Surrogate-model predictions

At the surrogate r2SCAN+rVV10 level, Pm-3n Nb3Au (100) grown on I4/mmm TaNi2 (112) shows a work per unit area to separate the interface into two free surfaces of 4.59 J m⁻². At the surrogate r2SCAN+rVV10 level, Fm-3m AcH2 (111) grown on R-3 SbI3 (01-12) (remark: this method failed a lab check: work of separation) shows a work per unit area to separate the interface into two free surfaces of 1.67 J m⁻². At the surrogate r2SCAN+rVV10 level, Pm-3m VIr3 (100) grown on P63/mmc Ru (10-10) shows a work per unit area to separate the interface into two free surfaces of 5.99 J m⁻². According to surrogate r2SCAN+rVV10, Fddd SrN6 (011) grown on Fd-3m Ge (100) has a work per unit area to separate the interface into two free surfaces of 0.37 J m⁻².